(P,Ce)Ox-inserted amorphous SiO₂/HfO₂ (inserted cations: 75% P, 25% Ce) by ML-r²SCAN (remark: a learned potential made the glass; this method failed a lab check; the HfO2 is largely crystalline) => threshold shift -0.635 V
amorphous SiO2/HfO2 with an oxide layer of 75% P and 25% Tb by ML-r²SCAN (remark: a learned potential made the glass; this method failed a lab check; the HfO2 is largely crystalline) => threshold shift -0.415 V
(V,Tm)Ox-inserted amorphous SiO₂/HfO₂ (inserted cations: 50% V, 50% Tm) by ML-r²SCAN (remark: a learned potential made the glass; this method failed a lab check; the HfO2 is largely crystalline) => threshold shift -0.135 V
(Mo,W)Ox-inserted amorphous SiO₂/HfO₂ (inserted cations: 75% Mo, 25% W) by ML-r²SCAN (remark: a learned potential made the glass; this method failed a lab check; the HfO2 is largely crystalline) => threshold shift -0.223 V
(Zr,Ba)Ox-inserted amorphous SiO₂/HfO₂ (inserted cations: 75% Zr, 25% Ba) by ML-r²SCAN (remark: a learned potential made the glass; this method failed a lab check; the HfO2 is largely crystalline) => threshold shift -0.530 V
(Yb,Ra)Ox-inserted amorphous SiO₂/HfO₂ (inserted cations: 75% Yb, 25% Ra) by ML-r²SCAN (remark: a learned potential made the glass; this method failed a lab check; the HfO2 is largely crystalline) => threshold shift -0.566 V
(Tc,In)Ox-inserted amorphous SiO₂/HfO₂ (inserted cations: 75% Tc, 25% In) by ML-r²SCAN (remark: a learned potential made the glass; this method failed a lab check; the HfO2 is largely crystalline) => threshold shift -0.183 V
(Rb,Sm)Ox-inserted amorphous SiO₂/HfO₂ (inserted cations: 75% Rb, 25% Sm) by ML-r²SCAN (remark: a learned potential made the glass; this method failed a lab check; the HfO2 is largely crystalline) => threshold shift -1.745 V
(Tb,Na)Ox-inserted amorphous SiO₂/HfO₂ (inserted cations: 75% Tb, 25% Na) by ML-r²SCAN (remark: a learned potential made the glass; this method failed a lab check; the HfO2 is largely crystalline) => threshold shift -0.822 V
(Pa,Ag)Ox-inserted amorphous SiO₂/HfO₂ (inserted cations: 75% Pa, 25% Ag) by ML-r²SCAN (remark: a learned potential made the glass; this method failed a lab check; the HfO2 is largely crystalline) => threshold shift -0.410 V
(Te,V)Ox-inserted amorphous SiO₂/HfO₂ (inserted cations: 50% Te, 50% V) by ML-r²SCAN (remark: a learned potential made the glass; this method failed a lab check; the HfO2 is largely crystalline) => threshold shift -0.665 V
(Mo,Ba)Ox-inserted amorphous SiO₂/HfO₂ (inserted cations: 75% Mo, 25% Ba) by ML-r²SCAN (remark: a learned potential made the glass; this method failed a lab check; the HfO2 is largely crystalline) => threshold shift -0.675 V
(Lu,Gd)Ox-inserted amorphous SiO₂/HfO₂ (inserted cations: 75% Lu, 25% Gd) by ML-r²SCAN (remark: a learned potential made the glass; this method failed a lab check; the HfO2 is largely crystalline) => threshold shift -0.292 V
(C,Sc)Ox-inserted amorphous SiO₂/HfO₂ (inserted cations: 50% C, 50% Sc) by ML-r²SCAN (remark: a learned potential made the glass; this method failed a lab check; the HfO2 is largely crystalline) => threshold shift -0.308 V
(Ag,Yb)Ox-inserted amorphous SiO₂/HfO₂ (inserted cations: 50% Ag, 50% Yb) by ML-r²SCAN (remark: a learned potential made the glass; this method failed a lab check; the HfO2 is largely crystalline) => threshold shift -0.792 V
(Ac,Ra)Ox-inserted amorphous SiO₂/HfO₂ (inserted cations: 50% Ac, 50% Ra) by ML-r²SCAN (remark: a learned potential made the glass; this method failed a lab check; the HfO2 is largely crystalline) => threshold shift -0.861 V
amorphous SiO2/HfO2 with an oxide layer of 75% Th and 25% Ga by ML-r²SCAN (remark: a learned potential made the glass; this method failed a lab check; the HfO2 is largely crystalline) => threshold shift -0.291 V
(B,Ti)Ox-inserted amorphous SiO₂/HfO₂ (inserted cations: 50% B, 50% Ti) by ML-r²SCAN (remark: a learned potential made the glass; this method failed a lab check; the HfO2 is largely crystalline) => threshold shift -0.112 V
amorphous SiO2/HfO2 with an oxide layer of 75% Ti and 25% Ga by ML-r²SCAN (remark: a learned potential made the glass; this method failed a lab check; the HfO2 is largely crystalline) => threshold shift -0.010 V
amorphous SiO₂–HfO₂ dielectric stack whose beryllium oxide interlayer contains 10.9×10¹⁴ cations per square centimetre by ML-r²SCAN (remark: a learned potential made the glass; this method failed a lab check; the HfO2 is largely crystalline) => threshold shift 0.054 V
(Pm,Po)Ox-inserted amorphous SiO₂/HfO₂ (inserted cations: 75% Pm, 25% Po) by ML-r²SCAN (remark: a learned potential made the glass; this method failed a lab check; the HfO2 is largely crystalline) => threshold shift -0.757 V
(Pb,W)Ox-inserted amorphous SiO₂/HfO₂ (inserted cations: 75% Pb, 25% W) by ML-r²SCAN (remark: a learned potential made the glass; this method failed a lab check; the HfO2 is largely crystalline) => threshold shift -0.729 V
(Bi,Ca)Ox-inserted amorphous SiO₂/HfO₂ (inserted cations: 75% Bi, 25% Ca) by ML-r²SCAN (remark: a learned potential made the glass; this method failed a lab check; the HfO2 is largely crystalline) => threshold shift -0.807 V
(Gd,Pa)Ox-inserted amorphous SiO₂/HfO₂ (inserted cations: 75% Gd, 25% Pa) by ML-r²SCAN (remark: a learned potential made the glass; this method failed a lab check; the HfO2 is largely crystalline) => threshold shift -0.304 V
(La,Mo)Ox-inserted amorphous SiO₂/HfO₂ (inserted cations: 50% La, 50% Mo) by ML-r²SCAN (remark: a learned potential made the glass; this method failed a lab check; the HfO2 is largely crystalline) => threshold shift -0.442 V
amorphous SiO2/HfO2 with an oxide layer of 75% Pa and 25% B by ML-r²SCAN (remark: a learned potential made the glass; this method failed a lab check; the HfO2 is largely crystalline) => threshold shift -0.235 V
(Ta,La)Ox-inserted amorphous SiO₂/HfO₂ (inserted cations: 75% Ta, 25% La) by ML-r²SCAN (remark: a learned potential made the glass; this method failed a lab check; the HfO2 is largely crystalline) => threshold shift -0.264 V
(Ba,Yb)Ox-inserted amorphous SiO₂/HfO₂ (inserted cations: 50% Ba, 50% Yb) by ML-r²SCAN (remark: a learned potential made the glass; this method failed a lab check; the HfO2 is largely crystalline) => threshold shift -0.917 V
(Ag,Ba)Ox-inserted amorphous SiO₂/HfO₂ (inserted cations: 75% Ag, 25% Ba) by ML-r²SCAN (remark: a learned potential made the glass; this method failed a lab check; the HfO2 is largely crystalline) => threshold shift -1.099 V
(Te,La)Ox-inserted amorphous SiO₂/HfO₂ (inserted cations: 75% Te, 25% La) by ML-r²SCAN (remark: a learned potential made the glass; this method failed a lab check; the HfO2 is largely crystalline) => threshold shift -0.728 V
(Be,Yb)Ox-inserted amorphous SiO₂/HfO₂ (inserted cations: 75% Be, 25% Yb) by ML-r²SCAN (remark: a learned potential made the glass; this method failed a lab check; the HfO2 is largely crystalline) => threshold shift -0.011 V
amorphous SiO2/HfO2 with an oxide layer of 50% Ca and 50% Th by ML-r²SCAN (remark: a learned potential made the glass; this method failed a lab check; the HfO2 is largely crystalline) => threshold shift -0.644 V